Estimates for ideal, clean interfaces

film of WSe2(0001) on RbCl(100) by estimated r2SCAN+rVV10 → ideal work of separation 0.23 J/m2
film of TiIr3(100) on Nd2O3(0001) by estimated r2SCAN+rVV10 (remark: this method failed a lab check: work of separation) → ideal work of separation 1.95 J/m2
P63/mmc Zr(0001) on P63mc CdS(0001)A by estimated r2SCAN+rVV10 (remark: this method failed a lab check: work of separation) → ideal work of separation 2.77 J/m2
film of BaMoO3(100) on Ti8C5(01-12) by estimated r2SCAN+rVV10 → ideal work of separation 3.93 J/m2
film of Al(100) on NiAl(111) by estimated r2SCAN+rVV10 → ideal work of separation 3.46 J/m2
film of V2AlC(0001) on Na(111) by estimated r2SCAN+rVV10 → ideal work of separation 1.48 J/m2
film of Ba3GeO(010) on rhombohedral LaAlO3(01-12) by estimated r2SCAN+rVV10 → ideal work of separation 2.67 J/m2
film of NiSi(001) on CrO2(100) by estimated r2SCAN+rVV10 → ideal work of separation 2.38 J/m2
Fm-3m Pt(100) on Fm-3m KH(110) by estimated r2SCAN+rVV10 (remark: this method failed a lab check: work of separation) → ideal work of separation 2 J/m2
film of AlAsO4(0001) on Ba3V2O8(0001) by estimated r2SCAN+rVV10 → ideal work of separation 1.33 J/m2
Ta(110) on top of Bi2O3(−101) by estimated r2SCAN+rVV10 (remark: this method failed a lab check: a work of adhesion's change between two substrates) → ideal work of separation 2.68 J/m2
Ce(111) on top of Pd-terminated PdCoO2(0001) by estimated r2SCAN+rVV10 (remark: this method has passed no lab check, and failed one on pairs that react) → ideal work of separation 4.84 J/m2
Ni(111) on LiGaO2(100) (β-NaFeO2 structure) by estimated r2SCAN+rVV10 (remark: this method failed a lab check: a work of adhesion's change between two substrates) → ideal work of separation 1.97 J/m2
film of ZrSiSe(001) on CrB(111) by estimated r2SCAN+rVV10 → ideal work of separation 0.91 J/m2
Pnma Ni2Si(001) on R-3m MgCN2(11-20) by estimated r2SCAN+rVV10 (remark: this method failed a lab check: work of separation) → ideal work of separation 0.99 J/m2
film of TaRu(110) on TiSe(10-10) by estimated r2SCAN+rVV10 → ideal work of separation 2.63 J/m2
film of ZrTe5(010) on Nb(110) by estimated r2SCAN+rVV10 → ideal work of separation 1.77 J/m2
P4/mmm CoPt(001) on Fm-3m DyH2(110) by estimated r2SCAN+rVV10 → ideal work of separation 2.75 J/m2
Pmmn Cu3Al(100) on Fm-3m Cu(110) by estimated r2SCAN+rVV10 → ideal work of separation 2.96 J/m2
film of Co2FeAl(110) on RuSi(110) by estimated r2SCAN+rVV10 (remark: this method failed a lab check: work of separation) → ideal work of separation 4.18 J/m2
P63/mmc Re(10-10) on P-3m1 PdTe2(0001) by estimated r2SCAN+rVV10 → ideal work of separation 2.32 J/m2
Pnma Pt2Ge3(100) on R-3 CrI3(0001) by estimated r2SCAN+rVV10 (remark: this method failed a lab check: work of separation) → ideal work of separation 0.73 J/m2
Fm-3m LiCl(100) on P4mm PbTiO3(100) by estimated r2SCAN+rVV10 → ideal work of separation 0.64 J/m2
Fm-3m Ni(111) on P4/mbm Ta3B2(100) by estimated r2SCAN+rVV10 → ideal work of separation 4.77 J/m2